Surrogate-model predictions

formula  functional  remark  work of separation [J/m²]
rhombohedral Ti<sub>2</sub>O<sub>3</sub>(11-20) deposited on tetragonal GeO<sub>2</sub>(100)  estimated r²SCAN+rVV10  this method failed a lab check: work of separation  3
cubic Ir(110) deposited on hexagonal Zr<sub>5</sub>Si<sub>3</sub>(0001)  estimated r²SCAN+rVV10  -  6.2